A fitted model's guesses for known or invented materials

Formula & Symmetry & Theory & Estimated absorption onset relative to the band gap [eV] \\
\hline
MoSeS3H & P-1, no. 2 & ML-r2SCAN+rVV10 shifted to the HSE06 gap & 0.277 \\